Surrogate-model predictions

[ML-predicted r2SCAN+rVV10] tetragonal Zr9S2(001) deposited on hexagonal CdS(11-20) (remark: this method failed a lab check: work of separation): ideal work of separation = 2.77 J/m^2